Neural-network predictions for materials that may not exist.

cubic ZnTe(110) on cubic C(100), lattice match 3 by ML-r2SCAN+rVV10 with HSE06 band edges => VBM of ZnTe relative to C 0.11 eV
Fddd RuAl2(001) on P-3m1 AgScSe2(0001), fit 2 by ML-r2SCAN+rVV10 with HSE06 band edges => VBM of RuAl2 relative to AgScSe2 0.93 eV
P4/nmm BiOI(001) on P-4m2 Ga2AsP(100) [zincblende (110)] by ML-r2SCAN+rVV10 with HSE06 band edges => VBM of BiOI relative to Ga2AsP -1.86 eV
cubic MgS(100) on orthorhombic GeS(001) by ML-r2SCAN+rVV10 with HSE06 band edges => VBM of MgS relative to GeS -0.81 eV
tetragonal CaMoO4(001) on tetragonal ZnSnAs2(110) by ML-r2SCAN+rVV10 with HSE06 band edges => VBM of CaMoO4 relative to ZnSnAs2 -3.87 eV
trigonal ZrSe2(0001) on cubic CdTe(110), lattice match 2 by ML-r2SCAN+rVV10 with HSE06 band edges => VBM of ZrSe2 relative to CdTe -0.35 eV
Amm2 BaTiO3(100) on Fm-3m Ar(100) by ML-r2SCAN+rVV10 with HSE06 band edges => VBM of BaTiO3 relative to Ar 4.26 eV
hexagonal ZnO(11-20) on orthorhombic Ca2Ga2O5(110) by ML-r2SCAN+rVV10 with HSE06 band edges => VBM of ZnO relative to Ca2Ga2O5 -0.48 eV
cubic CdTe(111)A on hexagonal WSe2(0001) by ML-r2SCAN+rVV10 with HSE06 band edges => VBM of CdTe relative to WSe2 0.27 eV
TiO2(100) [P42/mnm] on rhombohedral LiRhO2(10-14) by ML-r2SCAN+rVV10 with HSE06 band edges => VBM of TiO2 relative to LiRhO2 -1.47 eV
cubic LaAlO3(110) on tetragonal Rb2HgO2(001) by ML-r2SCAN+rVV10 with HSE06 band edges => VBM of LaAlO3 relative to Rb2HgO2 -2.49 eV
rhombohedral CsICl2(10-11) on rhombohedral CdCN2(01-12) by ML-r2SCAN+rVV10 with HSE06 band edges => VBM of CsICl2 relative to CdCN2 -1.11 eV